Estimates for ideal, clean interfaces

When a film of Mo2C (111) on TmIn3 (110) is calculated with ML-predicted r2SCAN+rVV10, the work of separation is 3.11 J/m².
We ran ML-predicted r2SCAN+rVV10 on Ccce AuSn4(001) on F-43m BAs(111)B (remark: this method failed a lab check: work of separation) and found that its work of separation is 1.45 J/m².
When Pnma Pt2Ge3(100) on P-3m1 MgAl2C2(10-11) is calculated with ML-predicted r2SCAN+rVV10 (remark: this method failed a lab check: work of separation), the work of separation is 2.14 J/m².
When a film of ZrPtGe (100) on WSe2 (0001) is calculated with ML-predicted r2SCAN+rVV10 (remark: this method failed a lab check: work of separation), the work of separation is 1.35 J/m².